Estimates, from a fitted model

# ML-estimated thermal conductivity k [W m⁻¹ K⁻¹]
KAg3S2, 0.470
NaAuBr4, 0.54
CaMo0.9W0.1O4, 3.42
MoS2O, 6.3
FeNdSe3, 1.15
RhIn2, 31.5
Be3P2, 19.6
Ga0.4B0.6N, 26.0
IrH5S2O8, 2.59
Eu4Te, 1.31
SnNb4Te4, 1.27
Fm-3m RbGaSe2, 1.42
R-3m Nd0.9Y0.1, 9.0
Er0.92Ti0.08CoSb, 1.68
RuSe0.1S1.8, 13.9
ZnLuNb, 17.9
LiY0.2Lu0.8F4, 3.81
CuZr5Sb3, 11.0
GaMg9Sb7, 1.72
B0.9In0.1As, 132
RhOI, 6.7
LaTl9Te6, 0.445
Ag0.1Na0.9Cl, 1.56
Nd2Ge2O7, 2.21
ordered HgTe0.25Se0.75, 0.91
Rb2Te8Se13, 0.62
Bi2Ce2Eu, 1.44
AsBiP2SiZn, 2.22
AuHfGe, 10.2
PdC, 26.4
P0.6As0.4, 12.3
B0.95Ni0.05, 60